Estimated by a model fitted to DFT

{"formula": "P6/mmm YSi2(11-20) on P-31m PbSb2O6(10-11)", "xc": "ML-r²SCAN+rVV10", "remark": "this method failed a lab check: work of separation", "work of separation [J/m²]": 1.78}
{"formula": "BaSiO3(001) [P212121]/Rb2CaH4(001) [I4/mmm] junction", "xc": "ML-r²SCAN+rVV10", "work of separation [J/m²]": 0.47}
{"formula": "BaSnF6(11-20) [R-3]/MgBr2(0001) [P-3m1] junction", "xc": "ML-r²SCAN+rVV10", "work of separation [J/m²]": 0.19}
{"formula": "P63/mmc AuSn(10-10) on P42/mmc PtS(101)", "xc": "ML-r²SCAN+rVV10", "remark": "this method failed a lab check: work of separation", "work of separation [J/m²]": 1.29}
{"formula": "HfN(100) [Fm-3m]/RbCaF3(100) [Pm-3m] junction", "xc": "ML-r²SCAN+rVV10", "remark": "this method failed a lab check: work of separation", "work of separation [J/m²]": 1.49}
{"formula": "P63/mmc Ti2AlN(0001) on 6H SiC(0001)B", "xc": "ML-r²SCAN+rVV10", "remark": "this method failed a lab check: work of separation", "work of separation [J/m²]": 6.21}
{"formula": "Sn(110) [I41/amd]/MnTe(10-12) [P63/mmc] junction", "xc": "ML-r²SCAN+rVV10", "remark": "this method failed a lab check: work of separation", "work of separation [J/m²]": 0.8}
{"formula": "AuZn(111) [Pm-3m]/Ti2AlN(0001) [P63/mmc] junction", "xc": "ML-r²SCAN+rVV10", "work of separation [J/m²]": 3.81}
{"formula": "TbZn(100) [Pm-3m]/PrNbO4(22-1) [C2/c] junction", "xc": "ML-r²SCAN+rVV10", "remark": "this method failed a lab check: work of separation", "work of separation [J/m²]": 2.01}
{"formula": "Fd-3m HfMo2(111) on Fm-3m K2SiF6(111)", "xc": "ML-r²SCAN+rVV10", "remark": "this method failed a lab check: work of separation", "work of separation [J/m²]": 0.96}
{"formula": "Fm-3m TiC(100) on P41212 SiO2(001)", "xc": "ML-r²SCAN+rVV10", "remark": "this method failed a lab check: work of separation", "work of separation [J/m²]": 1.88}
{"formula": "Cmcm VB(010) on C2/m Ti8Se3(20-1)", "xc": "ML-r²SCAN+rVV10", "work of separation [J/m²]": 4.71}
{"formula": "ErAs(100) [Fm-3m]/Zr2Ni(211) [I4/mcm] junction", "xc": "ML-r²SCAN+rVV10", "work of separation [J/m²]": 2.34}
{"formula": "BiPO4(10-10) [P3121]/ZrGeO4(112) [I41/a] junction", "xc": "ML-r²SCAN+rVV10", "work of separation [J/m²]": 1.36}
{"formula": "HfMo2(110) [Fd-3m]/Ir(110) [Fm-3m] junction", "xc": "ML-r²SCAN+rVV10", "work of separation [J/m²]": 6.81}
{"formula": "Cu(111) [Fm-3m]/Ni3Ge(110) [Pm-3m] junction", "xc": "ML-r²SCAN+rVV10", "work of separation [J/m²]": 3.7}
{"formula": "Im-3m Mo(110) on Fm-3m BaS(100)", "xc": "ML-r²SCAN+rVV10", "remark": "this method failed a lab check: work of separation", "work of separation [J/m²]": 1.2}
{"formula": "NdGa2(10-11) [P6/mmm]/CuAl2(101) [I4/mcm] junction", "xc": "ML-r²SCAN+rVV10", "work of separation [J/m²]": 2.18}
{"formula": "In(110) [I4/mmm]/CsCuO(100) [Cmcm] junction", "xc": "ML-r²SCAN+rVV10", "remark": "this method failed a lab check: work of separation", "work of separation [J/m²]": 0.65}
{"formula": "VRh3(100) [Pm-3m]/Ta3N5(110) [Cmcm] junction", "xc": "ML-r²SCAN+rVV10", "remark": "this method failed a lab check: work of separation", "work of separation [J/m²]": 3.1}
{"formula": "SrNbO3(010) [Pnma]/Bi(0001) [R-3m] junction", "xc": "ML-r²SCAN+rVV10", "work of separation [J/m²]": 0.85}
{"formula": "P63/mmc NbSe2(0001) on Pm-3n Mo3Si(100)", "xc": "ML-r²SCAN+rVV10", "work of separation [J/m²]": 2.18}
{"formula": "Pm-3m Pd3Sn(100) on Pna21 BiInO3(010)", "xc": "ML-r²SCAN+rVV10", "remark": "this method failed a lab check: work of separation", "work of separation [J/m²]": 1.5}
{"formula": "TlBr(110) [Pm-3m]/BaMg2P2(0001) [P-3m1] junction", "xc": "ML-r²SCAN+rVV10", "work of separation [J/m²]": 0.64}